Surrogate-model predictions

Task: estimate the ML-predicted r2SCAN+rVV10 result for TiW(111) [bcc (111)] on a Ti5Si3(0001) substrate.
Answer: ideal work of separation 5.13 J/m²

Q: What does ML-predicted r2SCAN+rVV10 give for BP(110) on a CaSc2O4(001) substrate?
A: The ideal work of separation is 1.59 J/m².

Q: What does ML-predicted r2SCAN+rVV10 give for the TiAl(101)/MoO3(100) (molybdite type) interface (remark: this method failed a lab check: a work of adhesion's change between two substrates)?
A: The ideal work of separation is 3.36 J/m².

Q: What does ML-predicted r2SCAN+rVV10 give for InAs(111)A on a Ca2AsI(0001) substrate?
A: The ideal work of separation is 0.54 J/m².

Task: estimate the ML-predicted r2SCAN+rVV10 result for RuGa2(010) on a Na3P(0001) substrate.
Answer: ideal work of separation 1.28 J/m²

Task: estimate the ML-predicted r2SCAN+rVV10 result for NbB(010) on a Pt3Si(10-1) substrate.
Answer: ideal work of separation 4.89 J/m²

Task: estimate the ML-predicted r2SCAN+rVV10 result for Pm-3m SrHg(110) on I4mm Pb2ZrTiO6(100) [perovskite (110)] (remark: this method failed a lab check: work of separation).
Answer: ideal work of separation 1.89 J/m²

Q: What does ML-predicted r2SCAN+rVV10 give for bcc W(110) on an Ir2Si(001) substrate?
A: The ideal work of separation is 4.91 J/m².

Task: estimate the ML-predicted r2SCAN+rVV10 result for Ni3Si(110) on a Ba2ZrS4(101) substrate (remark: this method failed a lab check: work of separation).
Answer: ideal work of separation 1.4 J/m²

Task: estimate the ML-predicted r2SCAN+rVV10 result for YIr2(100) on a LaRh2(100) substrate.
Answer: ideal work of separation 4.48 J/m²

Task: estimate the ML-predicted r2SCAN+rVV10 result for Im-3m Nb(100) on Fm-3m K2PdCl6(111) (remark: this method failed a lab check: work of separation).
Answer: ideal work of separation 2.54 J/m²

Q: What does ML-predicted r2SCAN+rVV10 give for NdSb(100) on a Ho2O3(100) substrate (remark: this method failed a lab check: work of separation)?
A: The ideal work of separation is 1.09 J/m².

Task: estimate the ML-predicted r2SCAN+rVV10 result for CoPt(001) on a BeO(10-10) substrate (remark: this method failed a lab check: work of separation).
Answer: ideal work of separation 1.33 J/m²

Task: estimate the ML-predicted r2SCAN+rVV10 result for Ni2In3(01-11) on a LiGa(111) substrate.
Answer: ideal work of separation 1.41 J/m²

Task: estimate the ML-predicted r2SCAN+rVV10 result for NiAl(110) on a FePt(101) substrate.
Answer: ideal work of separation 3.78 J/m²

Q: What does ML-predicted r2SCAN+rVV10 give for NbIr3(110) on a CuTe(001) substrate?
A: The ideal work of separation is 2.01 J/m².

Q: What does ML-predicted r2SCAN+rVV10 give for YIr2(111) on a Pd3S(001) substrate?
A: The ideal work of separation is 3.57 J/m².

Task: estimate the ML-predicted r2SCAN+rVV10 result for the Ir(001)/NiGe(011) (MnP type) interface (remark: this method has passed no lab check, and failed one on pairs that react).
Answer: ideal work of separation 3.81 J/m²

Task: estimate the ML-predicted r2SCAN+rVV10 result for LaMg(100) on a ZrMo2(100) substrate.
Answer: ideal work of separation 2.87 J/m²

Task: estimate the ML-predicted r2SCAN+rVV10 result for Nb3B2(111) on an Y2Si2O7(010) substrate (remark: this method failed a lab check: work of separation).
Answer: ideal work of separation 1.52 J/m²

Q: What does ML-predicted r2SCAN+rVV10 give for Ti3InN(111) on a Ga(001) substrate?
A: The ideal work of separation is 2.79 J/m².

Task: estimate the ML-predicted r2SCAN+rVV10 result for SrSnO3(010) on a GaAs(110) substrate.
Answer: ideal work of separation 1.31 J/m²

Task: estimate the ML-predicted r2SCAN+rVV10 result for HfTe2(0001) on a CeO2(111) substrate (remark: this method failed a lab check: work of separation).
Answer: ideal work of separation 0.46 J/m²

Task: estimate the ML-predicted r2SCAN+rVV10 result for Pd(100) on an InGa3N4(010) [wurtzite (11-20)] substrate (remark: this method failed a lab check: work of separation).
Answer: ideal work of separation 2.57 J/m²